K3YSb2 (Ibam); ML-r2SCAN + SOC; spin-splitting parameter α of the conduction band: 0.0000 eV Å